Approximate values: calculated results with some random noise added.

This section concerns a-Ti0.62Si0.38/Si (contact sample 2, dopant: Sb_Si, plane 3, site 4, NN: 4 Si), whose segregation energy relative to the bulk in approximate r2SCAN (VASP, relaxed) is -0.7 eV.
Result for a Si atom occupying an Al lattice site paired with a Ga atom occupying an Al lattice site in theta-Al2O3 (C2/m, No. 12), approximate r2SCAN level, association energy for (Ga(Al)–Si(Al))^{-1} formed from Ga(Al)^{0} + Si(Al)^{-1} (energy cost of separating the pair): 1.06 eV.
In the case of the Tl impurity in Ti at T = 600 K, the ΔG_seg (bulk → GB) from approximate r2SCAN is about -0.39 eV.
This section concerns In0.4375Al0.0625Ga0.5As/Al0.5625In0.4375As (substrate: InP(110)), whose VBM of In0.4375Al0.0625Ga0.5As relative to In0.4375Al0.5625As in approximate HSE06+SOC is about 0.21 eV.
For reference, the approximate r2SCAN upper limit of the migration energy for three-dimensional diffusion for interstitial In (In(i)) diffusion in θ-Al2O3 (C2/m, No. 12, q = +3) (remark: The r2SCAN search in the smaller supercell gave a path whose top lies 0.5 eV above this path's highest saddle in that same cell; In r2SCAN a form with the displaced host atom further from the guest, or the host further rearranged, lies up to 0.5 eV below the lowest compact form; The r2SCAN search in 100 sites also met a path whose top is at only about 0.8 eV) is about 2.57 eV.
Here the lowest obtained energy ΔE_min at 3.73 Å defect spacing and charge -1, measured from the closest-pair configuration for a C atom occupying a N lattice site paired with an Al atom occupying a Ga lattice site in hexagonal GaN is given by approximate r2SCAN as -0.42 eV.
If you need the electron injection barrier for the WC/AlGaN2(000-1) interface (remark: this method failed its lab check), approximate r2SCAN with HSE06 band edges gives 1.2 eV.
What does approximate HSE06+SOC give for the shift in the Schottky barrier for electrons of Sb for Ge in the film (site 5, with 2 Ti, 2 Ge and 2 Si as neighbours) at a contact of amorphous Ti0.50(Si,Ge)0.50 on Si0.5Ge0.5, wide sample 9? about 0.22 eV.
The transition level ε(+2/0) measured from the VBM that approximate PBE0 assigns to a Ge atom occupying a La lattice site paired with a Ge atom occupying a La lattice site in hexagonal La2O3 (P-3m1, No. 164) is about 3.06 eV.
Estimated metastable transition level ε(+1/0) measured from the VBM for a P atom occupying a Te lattice site paired with a N atom occupying a Te lattice site in zinc telluride ZnTe (F-43m, No. 216) (remark: a lower state of N_Te–P_Te(+1) may be missing) (approximate HSE06): about 0.18 eV.
Approximate r2SCAN+rVV10 with HSE06 band edges | a vertical SnO/phosphorene heterostructure of monolayers | CBM of SnO relative to phosphorene | about 1.73 eV
